To the reader: each result here is what a machine-learned model estimates the named functional would give, not a calculation or measurement. Some random noise has been added.

Density functional theory with ML-estimated r2SCAN puts the work of separation after relaxation for Rh(111) on Si-ended La2SiO5(010) (X1 oxyorthosilicate structure) with 8.1 atoms/nm² of Mn between them (remark: not checked against measurements) at 1.19 J/m².
For Hf on the Si sublattice and Cl on a host lattice site in adjacent positions in the silicon lattice, the binding energy (separated minus paired, all defects neutral) at the ML-estimated HSE06 level of theory is about 2.2 eV.
The ML-estimated HSE06 value of the association energy (energy released on pairing, with all species neutral) for the nearest-neighbour configuration of one Ba atom in place of a host In atom and substitutional Sb on the As site in In0.5Ga0.5As, with In and Ga in alternate (001) planes (the real alloy is mostly random) is about 0.3 eV.
With ML-estimated HSE06, the capture energy (drop in energy on adding one neutral interstitial to the neutral cluster) for one O atom in an interstitial position held at a vacancy with four C on neighbouring lattice sites in germanium is about 1.56 eV.
For the work of separation (relaxed, with the impurity staying on whichever surface gives the lower energy) for CoAl(110) bonded to rock salt-type MgO(001) with 3.8 O atoms per square nanometre in between (remark: this method failed a lab check: a work of adhesion's change between two substrates), the ML-estimated r2SCAN+rVV10 value is about 0.9 J/m2.
Note that the ML-estimated r2SCAN interfacial segregation energy for B at an interstitial site at an interface site in the Ir2Si/SiGe(110) stack (remark: an idealized interface) is -2.4 eV.
The short answer is that the ML-estimated r2SCAN+rVV10 interfacial work of separation (both surfaces relaxed, impurity retained by the one that binds it more strongly) for Pt3Sn(111) on AlF3(01-12) (rhombohedral trifluoride structure) with 3.5e14 atoms/cm² of Cl between them (remark: this method failed a lab check: a work of adhesion's change between two substrates) is 0.4 J/m2.
Checked the ML-estimated HSE06 defect binding energy (pair and separate parts all uncharged, positive means bound) for the 1NN complex of the O vacancy with a single P atom replacing O in hafnon, HfSiO4 and got 2.8 eV.
At the ML-estimated HSE06 level, the neutral complex binding energy for the 1NN complex of one As atom in place of a host La atom with an empty La lattice site in hexagonal La2O3 is about 3.94 eV.
Using ML-estimated r2SCAN, we find that the work of separation (relaxed separated slabs minus the joined interface, per unit area, with the impurity on its preferred side) for NiSi2(110) (fluorite structure) covered first with C at a dose of 9.8e14 cm^-2 and then with In(101) (remark: not checked against measurements) is 0.7 J/m2.
Entry for a film of Ir(111) on CaWO4(001) (scheelite structure) with Cl at a dose of 2.4e14 cm^-2 at the interface (remark: not checked against measurements): ML-estimated r2SCAN relaxed adhesion energy (work per area to split the interface, minimized over which surface keeps the impurity) = about 0.06 J/m2.
The ML-estimated r2SCAN+rVV10 result for the relaxed work of separation of CuZn(110) bonded to Mo2C(111) (ζ-Fe2N structure) with 2.0e14 S atoms per square centimetre in between (remark: this method has passed no lab check, and failed one on pairs that react) is 1.8 J/m2.
If you need the interfacial work of separation (both surfaces relaxed, impurity retained by the one that binds it more strongly) for an interface holding a sheet density of 1.3e15 H atoms per cm² between AgMg(110) and MoB(112) (α-MoB structure) (remark: this method has passed no lab check, and failed one on pairs that react), ML-estimated r2SCAN+rVV10 gives 1.7 J/m2.
We report the ML-estimated HSE06 pair binding energy for a pair of adjacent defects in silicon comprising an interstitial Pt atom and substitutional vanadium on the Si site (remark: all defects neutral) as about 1.1 eV.
The interstitial binding energy (relative to the existing neutral cluster and a distant neutral interstitial, positive if bound) that ML-estimated HSE06 assigns to a cluster of one Si substituted next to a vacancy in Ge (Fd-3m) after capturing an interstitial Li atom is 1.69 eV.
